# Neural-network predictions for possibly hypothetical materials

film of monoclinic MoO2 (10-1) on tetragonal BaZrN2 (001); ML-r2SCAN+rVV10 (remark: this method failed a lab check); work of separation: 0.87 J/m²
R-3m CaCN2(01-12) on Cmm2 V2MoO8(010); ML-r2SCAN+rVV10 (remark: this method failed a lab check); work of separation: 1.03 J/m²
F-43m ZnS(100) on Pc Ag2ZnSiO4(010); ML-r2SCAN+rVV10 (remark: this method failed a lab check); work of separation: 1.26 J/m²
Pnma BaSi2O5(100) on R-3m NaTmS2(10-14), fit 3; ML-r2SCAN+rVV10 (remark: this method failed a lab check); work of separation: 0.51 J/m²